Within ML-HSE06, Rh on V's site in Na4Rh3VS8 [R-3m] (remark: further charges may be stable) is found to have a (0/1+) level relative to the valence band maximum of 0.28 eV.
Within ML-r²SCAN, non-crystalline Si19.1Ta9.4Al3.9O67.6 (remark: a learned potential made the glass) is found to have a formation energy of -2.94 eV/atom.
tetragonal Ag9 La8 Li15 Mn5 Zn3 [P4mm] was studied in ML-r²SCAN, where its bulk modulus B0 equals 38.3 GPa.
Within ML-r2SCAN on a learned potential's paths, V_Cu migration in monoclinic Cu2 Hg1 S2 Se2 Si1 [C2] (ion charge: 1, path: the easiest) is found to have a migration energy of 0.79 eV.
Within ML-r2SCAN+rVV10 with HSE06 band edges, a N dopant on an O site in monoclinic Ba1 Cu1 O9 V3 [P21] (remark: further charges may be stable) is found to have an acceptor ionization energy (1-/0) of 0.93 eV.
monoclinic K2 La2 Nb4 O7 Se7 [C2] was studied in ML-r²SCAN, where its optical dielectric constant calculated with r2SCAN equals 6.62.
The (100) surface of Co4Cu5 [I4/mmm] was studied in ML-r²SCAN, where its work function equals 4.45 eV.
Within ML-r²SCAN, Fr2KPaF8 [I-4m2] is found to have a hole effective mass of 14.2 m₀.
The (21-30) face of hexagonal La1 Li1 O2 [P63/mmc] (from the bulk band edges) was studied in ML-HSE06, where its ionization potential equals 5.13 eV.
Within ML-r2SCAN+U, rhombohedral Co1 O3 Sn1 [R-3] is found to have a CBM effective mass of 0.30 m₀.
Within ML-r²SCAN, Al2O3 with a RuZr metal gate (remark: a learned potential made the glass; this method failed a lab check) is found to have a metal gate effective work function of 3.71 eV.
Within ML-HSE06, an Ag antisite on the Ca site in monoclinic Ag5 Ca2 La1 S6 [C2/m] (remark: further charges may be stable) is found to have an acceptor ionization energy (1-/0) of 0.10 eV.